# Approximate values from a learned model for real and hypothetical materials (not first-principles results)

Formula  Method  Remark  Mass density [g/cm³]
amorphous Al-Hf-Si-O (cation ratio Al:Hf:Si = 89:7:4)  ML-r2SCAN+rVV10  a learned potential made the glass  3.75
amorphous IGZO (In:Zn:Ga = 46:37:17)  ML-r2SCAN+rVV10  a learned potential made the glass  6.21
Co-B glass (15 at.% B, balance Co)  ML-r2SCAN meta-GGA  a learned potential made the glass  8.54
amorphous Hf-Na-O (cation ratio Hf:Na = 80:20)  ML-r2SCAN+rVV10  a learned potential made the glass  8.51